Estimates, from a fitted model

# ML-estimated Debye characteristic temperature [K]; ML-estimated total thermal conductivity [W/(m K)]
NbBNi2 (Fm-3m) 401 15.6
Bi$_{3}$SeNS$_{2}$ 185 0.78
AlZn$_{4}$CdInTe$_{8}$ 194 1.60
Y$_{6}$FeP$_{2}$ 301 1.99
Al$_{0.98}$Si$_{0.02}$ 440 169
BRuPO 512 20.3
Ti$_{2}$IrC$_{2}$ 487 19.1
Ba$_{2}$La 117 7.6
K$_{2}$GdBSi$_{4}$O$_{12}$ 496 2.01
NaFe$_{3}$Ir$_{9}$ 338 20.8
Li$_{2}$CdAu 214 90
CePt3B0.79Si0.21 233 13.1
CsTbSe$_{4}$ 184 0.85
Co$_{5}$SnP$_{2}$ (I4/mcm) 390 8.2
TiPt$_{2}$ 309 22.8
NiS4Zr2 343 2.12